# Properties predicted by machine learning for materials that may not exist (not simulated directly)

P<sub>2</sub>Se<sub>3</sub> (diphosphorus triselenide) [R-3m, no. 166], (10-17) facet / ML-r2SCAN+D4 / ionization potential: 5.11 eV
BaSrTlNbO<sub>6</sub> [F-43m, no. 216], (110) facet / ML-DFT-r2SCAN / ionization potential: 6.01 eV
In4Al2O9 [C2/m], (100) surface / ML-DFT-r2SCAN / ionization potential: 6.54 eV
BaSb<sub>2</sub>O<sub>4</sub> [Pnma, no. 62], (100) facet / ML-DFT-r2SCAN / ionization potential: 4.98 eV
ZnInAlO<sub>4</sub> [I-4, no. 82], (100) facet / ML-DFT-r2SCAN / ionization potential: 6.99 eV
Fe<sub>12</sub>Ir<sub>2</sub>O<sub>21</sub> [P2/c, no. 13], (100) facet / ML-r2SCAN+U / ionization potential: 5.16 eV
NaBiSeS [C2/m], (001) surface / ML-DFT-r2SCAN / ionization potential: 4.87 eV
LiLuO2 [Fdd2], (120) surface / ML-DFT-r2SCAN / ionization potential: 4.75 eV
SrTa<sub>2</sub>P<sub>2</sub>O<sub>9</sub> [R32, no. 155], (0001) facet / ML-DFT-r2SCAN / ionization potential: 4.40 eV
K<sub>6</sub>MnSe<sub>4</sub> [P6<sub>3</sub>mc, no. 186], (21-30) facet / ML-r2SCAN+rVV10 / ionization potential: 2.48 eV
RbK2As(111) surface [Fm-3m, #225] / ML-r2SCAN+rVV10 / ionization potential: 1.71 eV
Nd(NH<sub>2</sub>MoO<sub>3</sub>)<sub>3</sub>·2H<sub>2</sub>O [P-1, no. 2], (010) facet / ML-r2SCAN+D4 (remark: 4f levels left out) / ionization potential: 7.04 eV
Sr<sub>3</sub>CaCu<sub>4</sub>O<sub>8</sub> [Pmmm, no. 47], (111) facet / ML-DFT-r2SCAN / ionization potential: 4.28 eV
BaAgSb [P6<sub>3</sub>/mmc, no. 194], (10-12) facet / ML-DFT-r2SCAN / ionization potential: 3.40 eV
MgIr<sub>2</sub>O<sub>4</sub> [Fd-3m, no. 227], (110) facet / ML-DFT-r2SCAN / ionization potential: 4.60 eV
ThGe5N8 [P4332], (111) surface / ML-DFT-r2SCAN / ionization potential: 5.11 eV
TlBiSe2 [Fd-3m], (100) surface / ML-r2SCAN+rVV10 / ionization potential: 4.65 eV
TlVO<sub>3</sub> (thallium metavanadate) [Pbcm, no. 57], (110) facet / ML-r2SCAN+U / ionization potential: 6.96 eV
Mg<sub>2</sub>SiS<sub>4</sub> [Pnma, no. 62], (011) facet / ML-DFT-r2SCAN / ionization potential: 6.37 eV
KPtVO<sub>4</sub> [C2/m, no. 12], (001) facet / ML-r2SCAN+rVV10 / ionization potential: 3.60 eV
MgGa<sub>3</sub>SnP<sub>5</sub> [C222<sub>1</sub>, no. 20], (011) facet / ML-r2SCAN+rVV10 / ionization potential: 5.49 eV
Ag2MnH6 [Fm-3m], (111) surface / ML-DFT-r2SCAN / ionization potential: 5.55 eV
Ca<sub>2</sub>OCl<sub>2</sub> [P2<sub>1</sub>/c, no. 14], (100) facet / ML-DFT-r2SCAN / ionization potential: 6.33 eV
CsLiAl<sub>6</sub>O<sub>4</sub>N<sub>4</sub> [C222, no. 21], (010) facet / ML-r2SCAN+rVV10 / ionization potential: 1.42 eV